A fitted model's guesses

Calculations on the polar orthorhombic ZrO2(110)/pyrochlore-type La2Zr2O7(110) interface with ML-r2SCAN+rVV10 with HSE06 band edges yield a ΔEv (ZrO2 relative to La2Zr2O7) of 0.19 eV.